Surrogate-model predictions

the TiAl$_3$ (112)/NbIr (101) interface was studied in ML-predicted r²SCAN+rVV10, where its work of interfacial separation equals 4.33 J/m^2.

Within ML-predicted r²SCAN+rVV10, the Nb$_3$B$_4$ (001)/V$_6$Si$_5$ (011) interface is found to have a work of interfacial separation of 4.38 J/m^2.

Fd-3m LaPt2(111) on Cmcm CaTi2O4(001) was studied in ML-predicted r²SCAN+rVV10, where its work of interfacial separation equals 2.41 J/m^2.

Pm-3m SmRh(111) on R-3m PdCoO2(0001) was studied in ML-predicted r²SCAN+rVV10, where its work of interfacial separation equals 4.62 J/m^2.

the Bi$_2$Al$_4$O$_9$ (100)/rhombohedral BaTiO$_3$ (11$\bar{2}$0) interface was studied in ML-predicted r²SCAN+rVV10, where its work of interfacial separation equals 1.07 J/m^2.

the BaNb$_4$O$_6$ (001)/AgAlO$_2$ (10$\bar{1}$0) interface was studied in ML-predicted r²SCAN+rVV10 (remark: this method failed a lab check: work of separation), where its work of interfacial separation equals 1 J/m^2.

Within ML-predicted r²SCAN+rVV10, the MgB$_2$ (0001)/Cd (0001) interface is found to have a work of interfacial separation of 1.78 J/m^2.

Within ML-predicted r²SCAN+rVV10, orthorhombic Gd3NbO7(100) grown on cubic Cs2PtCl6(100) is found to have a work of interfacial separation of 1.06 J/m^2.

Within ML-predicted r²SCAN+rVV10, the YCu$_5$ (0001)/CuPN$_2$ (100) interface (remark: this method failed a lab check: work of separation) is found to have a work of interfacial separation of 3.54 J/m^2.

Within ML-predicted r²SCAN+rVV10, the Cu$_6$Sn$_5$ (100)/Al (111) interface is found to have a work of interfacial separation of 1.63 J/m^2.

P63/mmc Hf(0001) on Pm-3m CsCl(110) was studied in ML-predicted r²SCAN+rVV10 (remark: this method failed a lab check: work of separation), where its work of interfacial separation equals 0.66 J/m^2.

Within ML-predicted r²SCAN+rVV10, the HfIr$_3$ (111)/TaB$_2$ (0001) interface is found to have a work of interfacial separation of 5.8 J/m^2.

the CuS (0001)/CuAl$_2$ (110) interface was studied in ML-predicted r²SCAN+rVV10, where its work of interfacial separation equals 1.73 J/m^2.

the HfB$_{12}$ (110)/InTe (100) interface was studied in ML-predicted r²SCAN+rVV10, where its work of interfacial separation equals 1.59 J/m^2.

the HfH$_2$ (112)/NiSi (011) interface was studied in ML-predicted r²SCAN+rVV10, where its work of interfacial separation equals 3.21 J/m^2.

the YIr$_2$ (110)/ZnSiN$_2$ (010) interface was studied in ML-predicted r²SCAN+rVV10 (remark: this method failed a lab check: work of separation), where its work of interfacial separation equals 2.4 J/m^2.